Approximate values from a learned model for materials that may not exist (not simulated directly).

When a (111)-oriented Li3HfPd8Sn4 surface [Pm-3m, #221] is calculated with ML-r²SCAN, the surface energy is 1.14 J/m².
We ran ML-r2SCAN with HSE06's shift on non-crystalline Y2O3–WO3–La2O3 (28 mol% Y2O3, 48.5 mol% WO3, 23.5 mol% La2O3) (remark: a learned potential made the glass; this method failed a lab check) and found that its estimated Tauc gap is 4.42 eV.
When SrY3Al9GaFe [P6/mmm, #191] is calculated with ML-r²SCAN, the estimated band gap is 0.00 eV.
When a (11-1)-oriented Hg(BF4)F surface [C2/c, #15] (from the bulk band edges) is calculated with ML-r2SCAN+U, the ionization energy is 9.28 eV.